# Surrogate-model predictions for real and hypothetical materials

cubic Cu(110)/tetragonal Ba2CaWO6(001) contact; ML-r²SCAN+rVV10 with HSE06 band edges (remark: this method failed a lab check); electron barrier 0.7 eV